compound & space group & case & functional & remark & result \\
\hline
AgMg(110) on Si2N2O(110) (sinoite structure) & - & - & ML-r2SCAN+rVV10 with HSE06 band edges & - & electron barrier height 3.56 eV \\
Ti2RuBe(103) surface & P4/mmm & - & ML-r²SCAN & - & work function φ 4.19 eV \\
CdRuCl6(0001) surface & R-3 & from the bulk band edges & ML-HSE & - & IP 7.98 eV \\
TlInF4 & C2/c & In and Tl on each other's sites, charge: 0 & ML-r²SCAN & - & formation energy of a close antisite pair 1.86 eV \\
Pd12PtAg6(0001) surface & R-3 & - & ML-r²SCAN & - & work function φ 5.04 eV \\
Ge(TeO3)2 & P21/c & hydrogen on the oxygen site & ML-r2SCAN with HSE06 band edges & further charges may be stable & acceptor level (0/-1) above Ev 3.97 eV \\
InF3 & Pnma & - & ML-r2SCAN+rVV10 & - & B0 46.5 GPa \\
HfPd7P2 & I4/mmm & - & ML-r²SCAN & - & plasma frequency ωp 3.75 eV \\
NaNbN2 & R-3m & - & ML-r²SCAN & - & high-frequency dielectric constant ε∞ (r2SCAN) 8.7 \\
amorphous 48TeO2–44GeO2–8TiO2 (mol%) & - & - & ML-r2SCAN with HSE06's shift & a learned potential made the glass; this method failed a lab check & estimated band gap energy by the Tauc method 3.88 eV \\
Hf2CuAl9(113) surface & P4/mmm & - & ML-RPBE & - & RPBE ΔE_ads(*H) -0.25 eV \\
Ti5CuGa4 & P4/mmm & - & ML-r²SCAN & - & shear modulus G 73 GPa \\
amorphous Mn31Sb16S53 & - & - & ML-r2SCAN+rVV10 & a learned potential made the glass & formation energy -0.51 eV per atom \\
NaCa3Si2N5 & C2/c & - & ML-DD-RSH-CAM with spin-orbit coupling & - & estimated Eg 4.52 eV \\
LiHgP & P4/nmm & lithium-site vacancy & ML-r2SCAN with HSE06 band edges & further charges may be stable & acceptor level (0/-1) above Ev 0.01 eV \\
Sr(10-10) on Li3Sb(110), coincidence cell 2 & - & - & ML-r2SCAN+rVV10 with HSE06 band edges & this method failed a lab check & electron barrier height 0.22 eV \\
Sr2Pd2Zn3 & C2/m & - & ML-r²SCAN & - & plasma frequency ωp 4.46 eV \\
Be3SnPo4 & Pmn21 & - & ML-HSE06+D3 & - & estimated Eg 0.93 eV \\
Ti2AlN(0001) deposited on tetragonal ZrO2(001) & - & - & ML-r2SCAN+rVV10 & this method failed a lab check & W_sep 3.21 J/m^2 \\
Y3Th2O8Cl & C2/c & interstitial chlorine (Cl_{i}) diffusion, ion charge: -1, path: the easiest & ML-HSE06 on a learned potential's paths & - & migration energy 0.55 eV \\
CsLiHfO3 & Cmcm & - & ML-r²SCAN & - & average electron effective mass 0.76 m₀ \\
Sc2Mn15NbAlFe11 & F-43m & - & ML-r²SCAN & - & ΔEf 0.03 eV per atom \\
MgGa2/SiGe(110) metal-semiconductor junction & - & - & ML-r²SCAN & - & γ_int 0.69 J/m^2 \\
HgPbO4 & P-6m2 & - & ML-r²SCAN & - & shear modulus G 20.8 GPa \\
monolayer MoTe2 on Ag(111) & - & - & ML-r2SCAN+rVV10 with HSE06 band edges & this method failed a lab check & electron barrier height 0.42 eV \\
Sc4Ru3B6(001) surface & C2/m & - & ML-r²SCAN & - & work function φ 3.55 eV \\
Cd2Sn2SbAs3 & C2 & - & ML-HSE & - & estimated Eg 0.21 eV \\
Cu6TaNbSe8 & F-43m & nitrogen on the selenium site & ML-DD-RSH-CAM & further charges may be stable & acceptor level (0/-1) above Ev 1.10 eV \\
Zr2FeNiIr2Y2(100) surface & P-4m2 & - & ML-r²SCAN & - & work function φ 3.69 eV \\
ZrSi2Se4(110) surface & Pbam & - & ML-r2SCAN+rVV10 & - & surface energy σ 0.16 J/m^2 \\
Sr2N2Se & I41/amd & - & ML-r²SCAN & - & direction-averaged phonon thermal conductivity of the isotopically pure crystal at 300 K from the Boltzmann transport equation with r2SCAN 2.62 W/(m·K) \\
PaGeSb(100) surface & P4/nmm & - & ML-r²SCAN & - & work function φ 4.03 eV \\